Compound; Space group; Theory; Predicted band gap [eV]
tetragonal Zn5Al4Sc4S17; I-4, #82; ML-DD-RSH-CAM with spin-orbit coupling; 3.4
orthorhombic Ba4GeSiSe8; Pmc21, #26; ML-hybrid DFT (HSE06); 2.6
Na6Ge2S7; C2/c; ML-GW (G₀W₀@r2SCAN); 4.6
orthorhombic Te2C3Se4; Aea2, #41; ML-DD-RSH-CAM with spin-orbit coupling; 1.4
RbTaS2; P63/mmc; ML-hybrid DFT (HSE06); 1.1
triclinic Cs3La2GeCl11; P-1, #2; ML-HSE06+D3; 4.8
tetragonal CaSnF4; P4/nmm, #129; ML-hybrid DFT (HSE06); 4.3
monoclinic Cs2HgSnSe4; C2/c, #15; ML-hybrid DFT (HSE06); 2.0
rhombohedral Ta12Mn2SiTe6S6; R3m, #160; ML-hybrid DFT (HSE06); 0.0
Cs2KScBr6; Fm-3m; ML-hybrid DFT (HSE06); 4.8
monoclinic NiZn2Al; P21/m, #11; ML-hybrid DFT (HSE06); 0.0
Na2Tl3Te6Au9S10; P-1; ML-hybrid DFT (HSE06); 1.2
Co3(P2O7)2; P-3; ML-hybrid DFT (HSE06); 0.6
MnAu2F8; C2/m; ML-hybrid DFT (HSE06); 0.9
tetragonal LiBiOBr2; P4/nmm, #129; ML-hybrid DFT (HSE06); 2.8
K5Ge2F13; C2/m; ML-hybrid DFT (HSE06); 8.1
triclinic Mg15GaSi15BAs32; P1, #1; ML-hybrid DFT (HSE06); 1.8
triclinic HfTe4Cl6; P-1, #2; ML-hybrid DFT (HSE06); 1.6
monoclinic SrAsF; C2/m, #12; ML-hybrid DFT (HSE06); 0.0
NiPoAuO; C2/m; ML-DD-r2SCANH with spin-orbit coupling; 0.1
Ti4CN3; P2/c; ML-hybrid DFT (HSE06); 0.0
monoclinic NbP5O15; P21/m, #11; ML-hybrid DFT (HSE06); 4.2
tetragonal V3SiP2S2; I4/mcm, #140; ML-hybrid DFT (HSE06); 0.0
monoclinic (S8)3(PbI3); C2/c, #15; ML-hybrid DFT (HSE06); 0.9